Surrogate-model predictions

1. Pd2Si(10-10)/CaSO4(100): estimated r2SCAN+rVV10 (remark: this method failed a lab check: work of separation) work of separation 0.5 J/m²
2. Ti2AlC(0001)/Ir2Si(010): estimated r2SCAN+rVV10 work of separation 5.8 J/m²
3. P42/ncm AuBr(001) on I-42m Cu2CdGeSe4(001): estimated r2SCAN+rVV10 work of separation 0.3 J/m²
4. bcc W(100)/Ca2GeO4(100): estimated r2SCAN+rVV10 (remark: this method failed a lab check: work of separation) work of separation 1.2 J/m²
5. Cu(110)/Nb2Se3(10-1): estimated r2SCAN+rVV10 work of separation 1.4 J/m²
6. Al(100)/FeAl6(001): estimated r2SCAN+rVV10 work of separation 1.9 J/m²
7. Na2Se(111)/LaP(100): estimated r2SCAN+rVV10 work of separation 0.5 J/m²
8. ZrTe2(0001)/Ni3Sn4(20-1): estimated r2SCAN+rVV10 work of separation 0.7 J/m²
9. ZrTe3(001)/AuBr(001): estimated r2SCAN+rVV10 (remark: this method failed a lab check: work of separation) work of separation 0.2 J/m²
10. P-6m2 WN(10-10) on P6/mmm NbB2(10-11): estimated r2SCAN+rVV10 work of separation 1.9 J/m²
11. I4/mmm NbPd3(112) on Pnma SrCaGe(001): estimated r2SCAN+rVV10 (remark: this method failed a lab check: work of separation) work of separation 2.1 J/m²
12. Sc3InN(100)/Cd(10-11): estimated r2SCAN+rVV10 work of separation 2 J/m²
13. Sr(10-11)/hexagonal La(0001): estimated r2SCAN+rVV10 work of separation 1.1 J/m²
14. LaFeO3(110)/InSb(111)A: estimated r2SCAN+rVV10 work of separation 0.8 J/m²
15. TaIrTe4(001)/TiAl(110): estimated r2SCAN+rVV10 work of separation 1.1 J/m²
16. ScNbO4(11-1)/SrTe(100): estimated r2SCAN+rVV10 work of separation 0.7 J/m²
17. NdSe(100)/Li3PO4(101): estimated r2SCAN+rVV10 (remark: this method failed a lab check: work of separation) work of separation 0.8 J/m²
18. FeRh(110)/Mo2N(101): estimated r2SCAN+rVV10 work of separation 4.4 J/m²
19. NiFe2O4(100) [spinel (110)]/Ba3As14(010): estimated r2SCAN+rVV10 work of separation 1 J/m²
20. IrF3(10-11)/BaTe(100): estimated r2SCAN+rVV10 work of separation 1.4 J/m²
21. Ce(001) on top of B-terminated AlB2(0001): estimated r2SCAN+rVV10 (remark: this method has passed no lab check, and failed one on pairs that react) work of separation 3.9 J/m²
22. Zn(0001) on top of Y2SiO5(001): estimated r2SCAN+rVV10 (remark: this method failed a lab check: a work of adhesion's change between two substrates) work of separation 0.8 J/m²
23. BaNbO3(100)/Cs(100): estimated r2SCAN+rVV10 work of separation 0.4 J/m²
24. V3B2(110)/PtCoO2(0001): estimated r2SCAN+rVV10 work of separation 7.1 J/m²